CsUP3O11 (P21/c); ML-r²SCAN; elastic constant (C44) 19.7 GPa